Surrogate-model predictions

[ML-r2SCAN+rVV10] trigonal MgAl₂C₂(0001) with a rhombohedral CuGaO₂(112̄0) overlayer: work of separation = 1.8 J/m²
[ML-r2SCAN+rVV10] hexagonal Ti(0001) with a monoclinic Pt₃Si(101̄) overlayer: work of separation = 5.15 J/m²
[ML-r2SCAN+rVV10] fergusonite NdNbO₄(010) with a tetragonal Hf₅Te₄(110) overlayer (remark: this method failed a lab check: work of separation): work of separation = 0.99 J/m²
[ML-r2SCAN+rVV10] rhombohedral BaGeF₆(112̄0) with an orthorhombic NiGe(001) overlayer (remark: this method failed a lab check: work of separation): work of separation = 0.33 J/m²
[ML-r2SCAN+rVV10] Im-3m Na(111) on Pnma Co2Si(001): work of separation = 1.46 J/m²
[ML-r2SCAN+rVV10] antifluorite K₂Te(111) with a fcc Au(111) overlayer (remark: this method failed a lab check: work of separation): work of separation = 0.51 J/m²
[ML-r2SCAN+rVV10] P6/mmm BaAg5(11-21) on R-3m Sb(01-15): work of separation = 1.21 J/m²
[ML-r2SCAN+rVV10] film of Ti(0001) on rhombohedral MoB2-structured MoB₂(101̄4) (remark: this method has passed no lab check, and failed one on pairs that react): work of separation = 5.36 J/m²
[ML-r2SCAN+rVV10] tetragonal TiAl(101) with a fcc Ag(111) overlayer: work of separation = 2.79 J/m²
[ML-r2SCAN+rVV10] orthorhombic NbB(010) with a cubic Pd₁₃Te₃(100) overlayer: work of separation = 5.15 J/m²
[ML-r2SCAN+rVV10] cubic PdCu₃(110) with an orthorhombic Ir₂Si(010) overlayer: work of separation = 3.63 J/m²
[ML-r2SCAN+rVV10] orthorhombic GeS(100) with a tetragonal ZrO₂(001) overlayer: work of separation = 0.34 J/m²
[ML-r2SCAN+rVV10] P63/mmc PtSn(10-10) on P4/mbm Nb3Si2(100): work of separation = 2.73 J/m²
[ML-r2SCAN+rVV10] TaN(101̄0) (P6̄m2) with an orthorhombic ZrPtGe(001) overlayer: work of separation = 1.91 J/m²
[ML-r2SCAN+rVV10] Ce(001) on B-ended W2B(001) (CuAl2 structure) (remark: this method has passed no lab check, and failed one on pairs that react): work of separation = 3.69 J/m²
[ML-r2SCAN+rVV10] foordite SnNb₂O₆(100) with a tetragonal TiAl(101) overlayer (remark: this method failed a lab check: work of separation): work of separation = 1.01 J/m²